All values below are estimates from a machine-learned model of what the named method would give, not calculations or measurements. Some random noise has been added.

The short answer is that the ML-estimated r2SCAN segregation energy (final minus initial energy as the dopant leaves the semiconductor interior for the best interface site) for As occupying one Si site at the boundary between Si(110) and a film of Sb (remark: an idealized interface) is -0.4 eV.
With ML-estimated r2SCAN, the interface segregation energy (lowest-energy interface site minus semiconductor bulk site) for the Mo interstitial at the interface of W on Si(110) (remark: an idealized interface) is about -1.9 eV.
The interface segregation energy (referenced to the dopant inside the semiconductor, negative if the best interface site attracts it) that ML-estimated r2SCAN assigns to an interstitial Ti atom in the interfacial region of amorphous Tb2O3/Si(001) (remark: an idealized interface; a learned potential made the glass) is about -3.9 eV.
In the case of an interface between Pd5B2 and Si(111) containing a single In atom replacing Si (remark: an idealized interface), the segregation energy from ML-estimated r2SCAN is about -1.70 eV.
When the In_Si substitutional defect at the interface between Nb3Ge and Si(001) (remark: an idealized interface) is treated with ML-estimated r2SCAN, the segregation energy per atom (most stable interface position minus a position inside the semiconductor) is -1.05 eV.
For the Sr5Si3/SiGe(001) heterointerface hosting substitutional In (remark: an idealized interface), the segregation energy (energy change on moving the dopant from inside the semiconductor to its most stable interface site) at the ML-estimated r2SCAN level of theory is about -1.0 eV.
The ML-estimated r2SCAN value of the segregation energy (negative when the best interface site is more stable than a site inside the semiconductor) for interstitial Al where IrSi meets Si(110) (remark: an idealized interface) is about -2.9 eV.
ML-estimated r2SCAN predicts the best-site segregation energy for Cr at an interstitial site where Lu5Si3 meets Si(001) (remark: an idealized interface) to be -2.0 eV.
We report the ML-estimated r2SCAN dopant segregation energy (best interface site relative to the semiconductor interior, negative if the interface is preferred) for Mn at an interstitial site at the boundary between Si(111) and a film of W5Si3 (remark: an idealized interface) as -2.9 eV.
The entry for B at a site normally held by Si at an interface site in the NbGe2/Si(001) stack (remark: an idealized interface) records the ML-estimated r2SCAN segregation energy (energy change on moving the dopant from inside the semiconductor to its most stable interface site) as -0.36 eV.
Within ML-estimated r2SCAN, the interfacial segregation energy for a single Si atom replacing Ge at an interface site in the Ag3Sn/Ge(001) stack (remark: an idealized interface) comes to 0.4 eV.
For a single N atom replacing Si placed at the Ni-on-Si(001) interface (remark: an idealized interface), the solute segregation energy (energy with the dopant at its preferred interface site less that with it in the semiconductor) expected from ML-estimated r2SCAN is -2.6 eV.
We report the ML-estimated r2SCAN solute segregation energy (energy with the dopant at its preferred interface site less that with it in the semiconductor) for the Mn_i defect at the junction of TiNi2Ga and Si(111) (remark: an idealized interface) as -1.20 eV.
ML-estimated r2SCAN | the Si-on-Ge substitution placed at the HfAl3-on-Ge(110) interface (remark: an idealized interface) | dopant segregation energy (best interface site relative to the semiconductor interior, negative if the interface is preferred) | -0.09 eV
The ML-estimated r2SCAN prediction for the interfacial segregation energy (energy at the preferred interface site, taking the semiconductor interior as zero) of an interface between SrGe and Si(110) containing a substitutional S atom (remark: an idealized interface) is -3.4 eV.
